Machine-learning estimates.

* Rh(001) on HfGeO4(001) (scheelite structure): ML-r2SCAN+rVV10 with HSE06 band edges ΦBn 2.39 eV
* radium cerium oxide Ra2CeO4 (space group Pbam, No. 55): ML-DFT (r2SCAN) compression modulus 86 GPa
* amorphous Hf75Ga25 oxide: ML-r2SCAN+rVV10 (remark: a learned potential made the glass) gravimetric density 8.59 g/cc
* Mg-Rh-Zn compound MgRh3Zn4 (space group P4/mmm, No. 123), (110) surface plane: ML-DFT (r2SCAN) surface formation energy 1.55 J/m2
* Tl2MgZnInTa3O14 (space group C2/m, No. 12): ML-r2SCAN+rVV10 compression modulus 173 GPa
* Hf-Cr-Ru compound Hf5CrRu4 (space group Pmma, No. 51): ML-DFT (r2SCAN) compression modulus 186 GPa
* barium copper silicide BaCu5Si2 (space group Immm, No. 71): ML-DFT (r2SCAN) bare plasma frequency ωpl 4.92 eV
* Rb3Sb2Cl9 (space group P-3m1, No. 164): ML-r2SCAN+rVV10 (remark: without LO-TO splitting) maximum zone-center phonon frequency (no LO-TO splitting) 305 1/cm
* Sc-Ni-Ir compound Sc5Ni2Ir (space group I4/mcm, No. 140): ML-DFT (r2SCAN) bare plasma frequency ωpl 2.06 eV
* tetragonal Mo5Si3(110)/rhombohedral RbLuSe2(0001) Schottky contact: ML-r2SCAN+rVV10 with HSE06 band edges (remark: this method failed a lab check) ΦBn 2.64 eV
* amorphous Si63Mo23Y14 oxynitride with 14% N: ML-r2SCAN+rVV10 (remark: a learned potential made the glass) E_form -2.69 eV/atom
* cubic CdSe(110)/cubic SrTiO3(110): ML-r2SCAN+rVV10 with HSE06 band edges valence band offset Ev(CdSe) − Ev(SrTiO3) 1.61 eV
* zirconium palladium arsenide Zr6Pd3As8 (space group R-3m, No. 166): ML-DFT (r2SCAN) shear modulus μ 43.4 GPa
* YB2 contact to Ge(100): ML-r2SCAN with HSE06 band edges (remark: this method failed a lab check) ΦBn 0.39 eV
* rubidium silver arsenide Rb3Ag3As2 (space group R-3m, No. 166): ML-DFT (r2SCAN) compression modulus 22.2 GPa
* Ra5Te4S (space group Immm, No. 71): ML-r2SCAN+rVV10 (remark: without LO-TO splitting) maximum zone-center phonon frequency (no LO-TO splitting) 151 1/cm
* strontium scandium oxide Sr2Sc2O5 (space group Ima2, No. 46), neutral oxygen-site vacancy (VO), O-rich: ML-DFT (r2SCAN) E_form 6.41 eV
* monolayer SnSe on Ir(110): ML-r2SCAN+rVV10 with HSE06 band edges (remark: this method failed a lab check) ΦBn 0.58 eV
* lanthanum copper tin sulfide La3CuSnS7 (space group P63, No. 173), neutral tin-site vacancy (VSn), Sn-rich: ML-DFT (r2SCAN) E_form 3.80 eV
* V5Si3 contact to β-Ga2O3(100): ML-r2SCAN with HSE06 band edges (remark: this method failed a lab check) ΦBn 0.26 eV
* film of Au(111) on ZnGa2O4(001) (spinel type): ML-r2SCAN+rVV10 with HSE06 band edges ΦBn 1.74 eV
* Na6Pb2O7 (space group P-1): ML-DFT (r2SCAN) (remark: without LO-TO splitting) maximum zone-center phonon frequency (no LO-TO splitting) 563 1/cm
* melt-quenched amorphous Ge26As18Se44S12: ML-hybrid DFT (HSE06) (remark: a learned potential made the glass) predicted energy gap excluding band tails 2.16 eV
* Ca2ScSbO6 (space group P21/c, No. 14), substitutional yttrium on the calcium site (YCa), in the growth that favours it most: ML-r2SCAN with HSE06 band edges (remark: further charges may be stable) formation energy with the Fermi level at midgap -0.30 eV
* Cu2V3Sb(PO4)6 (space group P1, No. 1): ML-r2SCAN+rVV10 enthalpy of formation -2.22 eV/atom
* Ca6Sc5Al2Zn5 (space group R32): ML-DFT (r2SCAN) bare plasma frequency ωpl 1.74 eV
* La2Mg6ScSn3N3 (space group Pmm2, No. 25): ML-DFT (r2SCAN) shear modulus μ 46.4 GPa
* β-B0.75In1.25O3–β-Ga2O3 heterointerface (substrate: β-Al0.25In0.5Ga1.25O3(010)): an ML model of a dielectric-dependent hybrid + SOC (remark: this method failed a lab check) conduction band offset Ec(β-Ga2O3) − Ec(β-In1.25B0.75O3) 0.29 eV
* barium neptunium vanadium nitride Ba3NpV2N9 (space group Cmcm, No. 63): ML-DFT (r2SCAN) enthalpy of formation -1.11 eV/atom
* LuNb9Co24Pt4N3 (space group Cmcm, No. 63): ML-DFT (r2SCAN) enthalpy of formation -0.32 eV/atom
* silver scandium titanium oxide AgScTi2O6 (space group Pmc21, No. 26), (210) surface plane: ML-r2SCAN+rVV10 surface formation energy 1.29 J/m2
* Hg2BiAsSe4S4 (space group P-1, No. 2), at 300 K: ML-r2SCAN+rVV10 κ_lat without phonon-isotope scattering 0.53 W m-1 K-1